Si0.6875Ge0.21875Sn0.09375–Al0.375In0.625P heterointerface, pseudomorphic on GaAs(001) / ML-HSE06 + SOC (remark: this method failed a lab check) / electron barrier from Si0.6875Ge0.21875Sn0.09375 into In0.625Al0.375P: 0.47 eV
Ga0.0625In0.9375As–In0.6875Al0.25Ga0.0625As0.9375P0.0625 heterointerface, pseudomorphic on InP(001) / ML-HSE06 + SOC (remark: this method failed a lab check) / electron barrier from In0.9375Ga0.0625As into In0.6875Al0.25Ga0.0625As0.9375P0.0625: 0.38 eV
In0.1875Al0.125Ga0.6875As0.1875P0.8125–Al0.5In0.5P heterointerface, pseudomorphic on GaAs(001) / ML-HSE06 + SOC (remark: this method failed a lab check) / electron barrier from In0.1875Al0.125Ga0.6875As0.1875P0.8125 into In0.5Al0.5P: -0.11 eV
In0.25Ga0.75As0.3125Sb0.6875–In0.75Al0.25As0.75Sb0.25 heterointerface, pseudomorphic on InP(110) / ML-HSE06 + SOC (remark: this method failed a lab check) / electron barrier from In0.25Ga0.75As0.3125Sb0.6875 into In0.75Al0.25As0.75Sb0.25: -0.21 eV
AlSb0.8125As0.1875–Al0.4375In0.5625P heterointerface, pseudomorphic on GaAs(110) / ML-HSE06 + SOC (remark: this method failed a lab check) / electron barrier from AlAs0.1875Sb0.8125 into In0.5625Al0.4375P: 0.32 eV
GaAs0.6875Sb0.3125/In0.4375Al0.0625Ga0.5As0.875Sb0.125 on GaAs(001) / ML-HSE06 + SOC (remark: this method failed a lab check) / electron barrier from GaAs0.6875Sb0.3125 into In0.4375Al0.0625Ga0.5As0.875Sb0.125: -0.33 eV
In0.25Ga0.75Sb/In0.25Ga0.75As0.5Sb0.5 on GaSb(001) / ML-HSE06 + SOC (remark: this method failed a lab check) / electron barrier from In0.25Ga0.75Sb into In0.25Ga0.75As0.5Sb0.5: -0.39 eV
In0.25Ga0.75As0.625P0.375–Ge0.5Si0.5 heterointerface, pseudomorphic on GaAs(001) / ML-HSE06 + SOC (remark: this method failed a lab check) / electron barrier from In0.25Ga0.75As0.625P0.375 into Si0.5Ge0.5: -0.19 eV
ZnSe–Ge0.78125Si0.21875 heterointerface, pseudomorphic on Sn(001) / ML-HSE06 + SOC (remark: this method failed a lab check) / electron barrier from ZnSe into Si0.21875Ge0.78125: -0.27 eV
In0.5625Al0.3125Ga0.125As/GaAs0.5625Sb0.4375 on InP(110) / ML-HSE06 + SOC (remark: this method failed a lab check) / electron barrier from In0.5625Al0.3125Ga0.125As into GaAs0.5625Sb0.4375: 0.09 eV
Ge/ZnS0.375Se0.625 on GaAs(001) / ML-HSE06 + SOC (remark: this method failed a lab check) / electron barrier from Ge into ZnS0.375Se0.625: 0.10 eV
Hg0.375Cd0.125Mg0.5Te/CdS0.1875Te0.8125 on CdTe(001) / ML-HSE06 + SOC (remark: this method failed a lab check) / electron barrier from Hg0.375Cd0.125Mg0.5Te into CdS0.1875Te0.8125: -0.17 eV
GaAs–Hg0.1875Cd0.5Mg0.3125S heterointerface, pseudomorphic on Zn0.4375Cd0.5625Se(001) / ML-HSE06 + SOC (remark: this method failed a lab check) / electron barrier from GaAs into Hg0.1875Cd0.5Mg0.3125S: -0.11 eV
In0.125Al0.8125Ga0.0625N–ZnO heterointerface, pseudomorphic on ZnO(0001) / ML-HSE06 + SOC (remark: this method failed a lab check) / electron barrier from In0.125Al0.8125Ga0.0625N into ZnO: -0.94 eV
Ga0.8125In0.1875As–Ge heterointerface, pseudomorphic on GaAs(001) / ML-HSE06 + SOC (remark: this method failed a lab check) / electron barrier from In0.1875Ga0.8125As into Ge: 0.18 eV
GaAs/In0.375Al0.625P on GaAs0.33P0.67(110) / ML-HSE06 + SOC (remark: this method failed a lab check) / electron barrier from GaAs into In0.375Al0.625P: -0.30 eV
Ga0.75In0.25N–Ga0.625Al0.375N heterointerface, pseudomorphic on Al0.1875Ga0.8125N(10−10) / ML-HSE06 + SOC (remark: this method failed a lab check) / electron barrier from In0.25Ga0.75N into Al0.375Ga0.625N: 1.00 eV
Ge–Sn0.0625Si0.9375 heterointerface, pseudomorphic on Si0.75Ge0.25(001) / ML-HSE06 + SOC (remark: this method failed a lab check) / electron barrier from Ge into Si0.9375Sn0.0625: -0.44 eV
In0.5Ga0.5P/In0.3125Al0.5625Ga0.125P on In0.3125Ga0.6875P(001) / ML-HSE06 + SOC (remark: this method failed a lab check) / electron barrier from In0.5Ga0.5P into In0.3125Al0.5625Ga0.125P: -0.16 eV
Ga0.9375In0.0625N–GaN heterointerface, pseudomorphic on ZnO(0001) / ML-HSE06 + SOC (remark: this method failed a lab check) / electron barrier from In0.0625Ga0.9375N into GaN: 0.14 eV
Ga0.1875Al0.8125P–Ga0.0625Al0.9375As heterointerface, pseudomorphic on GaAs(110) / ML-HSE06 + SOC (remark: this method failed a lab check) / electron barrier from Al0.8125Ga0.1875P into Al0.9375Ga0.0625As: 0.24 eV
Ge–Ga0.75In0.25As heterointerface, pseudomorphic on Si0.5Ge0.5(001) / ML-HSE06 + SOC (remark: this method failed a lab check) / electron barrier from Ge into In0.25Ga0.75As: -0.26 eV
Al0.6875Ga0.3125As/Ge on GaAs(001) / ML-HSE06 + SOC (remark: this method failed a lab check) / electron barrier from Al0.6875Ga0.3125As into Ge: -0.18 eV
GaSb0.8125As0.1875–In0.0625Ga0.9375As0.625Sb0.375 heterointerface, pseudomorphic on AlAs(001) / ML-HSE06 + SOC (remark: this method failed a lab check) / electron barrier from GaAs0.1875Sb0.8125 into In0.0625Ga0.9375As0.625Sb0.375: -0.16 eV